Within ML-r2SCAN, Li7PtO6 [R3] is found to have a Young's modulus of 133 GPa.

Hf4CAs3 [P63/mmc] was studied in ML-r2SCAN, where its Young's modulus equals 245 GPa.